Estimates for ideal, clean interfaces

At the ML-estimated r²SCAN+rVV10 level, P42/nmc HfO2(001) on I4/mmm K2HgO2(001) shows a work of separation per unit area of 0.33 J/m².
At the ML-estimated r²SCAN+rVV10 level, P2_1/c MoO2 (010) on a R-3c Ga2O3 (0001) substrate (remark: this method failed a lab check: work of separation) shows a work of separation per unit area of 0.83 J/m².
According to ML-estimated r²SCAN+rVV10, P213 RhSi(100) on Pnnm OsSb2(101) (remark: this method failed a lab check: work of separation) has a work of separation per unit area of 2.35 J/m².
According to ML-estimated r²SCAN+rVV10, P4_2/mnm TaO2 (110) on a P-6m2 WC (10-10) substrate has a work of separation per unit area of 2.86 J/m².
At the ML-estimated r²SCAN+rVV10 level, Pnma Cr3C2 (101) on a P6_3/mmc Nb2AlC (0001) substrate shows a work of separation per unit area of 5.26 J/m².
According to ML-estimated r²SCAN+rVV10, P-62m CaP (10-10) on a Fm-3m SrO (100) substrate has a work of separation per unit area of 0.85 J/m².
According to ML-estimated r²SCAN+rVV10, Pnma PtSi(101) on P6/mmm YbSi2(10-11) has a work of separation per unit area of 2.26 J/m².
According to ML-estimated r²SCAN+rVV10, I4/mcm Hf2Ge (101) on a Fm-3m VH2 (111) substrate has a work of separation per unit area of 2.38 J/m².
According to ML-estimated r²SCAN+rVV10, Fm-3m Pt (110) on a Fd-3m YPt2 (110) substrate has a work of separation per unit area of 4.62 J/m².
According to ML-estimated r²SCAN+rVV10, Fm-3m Na2S (110) on a P-3m1 La2O2S (01-11) substrate has a work of separation per unit area of 0.57 J/m².
According to ML-estimated r²SCAN+rVV10, P2_1/c Bi2O3 (010) on a Pna2_1 CdP2 (100) substrate has a work of separation per unit area of 0.55 J/m².
At the ML-estimated r²SCAN+rVV10 level, Fm-3m HoTe (100) on a P4/nmm LaOCl (001) substrate (remark: this method failed a lab check: work of separation) shows a work of separation per unit area of 0.64 J/m².
According to ML-estimated r²SCAN+rVV10, Pm-3m LaCd (111) on a Pm-3m FeNi3 (111) substrate has a work of separation per unit area of 3.03 J/m².
According to ML-estimated r²SCAN+rVV10, P6_3mc ZnO (0001)A on a P-3m1 Nd2O3 (0001) substrate has a work of separation per unit area of 2.55 J/m².
At the ML-estimated r²SCAN+rVV10 level, P6/mmm HfB2(10-11) on P63/mmc Lu(0001) shows a work of separation per unit area of 3.39 J/m².
According to ML-estimated r²SCAN+rVV10, Im-3m Cr (110) on a Fd-3m HfMo2 (110) substrate has a work of separation per unit area of 3.98 J/m².